Surrogate-model predictions (not first-principles results):

ML-r2SCAN predicts that Sr3BeAg4O6 [P21, No. 4] has a B0 of 83 GPa.
ML-r2SCAN+D4 gives In3Te20Pd [Pna21, No. 33] a B0 of 22.1 GPa.
ML-r2SCAN predicts that La18CrGa2Ni2Ru4 [Pmmm, No. 47] has a B0 of 42.3 GPa.
ML-r2SCAN predicts that MgRh2Si2 [I4/mmm, No. 139] has a B0 of 153 GPa.
ML-r2SCAN gives In3Se2 [R-3m, No. 166] a B0 of 36.7 GPa.
ML-r2SCAN+rVV10 predicts that Tl4HCl3 [Im-3m] has a B0 of 25.8 GPa.
ML-r2SCAN gives LaPdCo [P-62m] a B0 of 86 GPa.
ML-r2SCAN gives Na2HgSiTe4 [I-42m] a B0 of 22.6 GPa.